According to ML-r²SCAN, Pb3S(SH)2I2 (C2/m) has a F_vib including zero-point energy at 200 K of 24 meV per atom.
At the ML-r²SCAN level, Nd₈HfTi₃In₄N₄ (P4/mmm, No. 123) shows an energy of the lowest plasmon mode of 13 eV.
At the ML-r²SCAN level, WGaZn (P-4m2, No. 115) shows a minimum plasma frequency of 2.9 eV.
According to ML-r²SCAN, RbCrF₆ (R-3, No. 148) has a Poisson's ratio of 0.28.
At the ML-r²SCAN level, Mo₂Co₅Rh (Amm2, No. 38) shows an elastic constant C44 of 111 GPa.
According to ML-r²SCAN, K₂Na₂Si₂Ge₅ (I4/mmm, No. 139) has an incompressibility K of 34 GPa.
According to ML-r²SCAN, Sc₃Np(BO₃)₄ (C2, No. 5) has a Frohlich constant for electrons of 9.
At the ML-r²SCAN level, SrCu₂Fe (Pmmn, No. 59) shows a highest plasma frequency ωp in any direction of 3.9 eV.